Calculated results with some random noise added

crystal & case & theory & fixed-charge binding energy (q = -2) [eV] \\
\hline
ferroelectric orthorhombic HfO2 & Al_Hf substitutional defect as a nearest neighbour of Al on the Hf sublattice & approximate HSE06 & 0.33 \\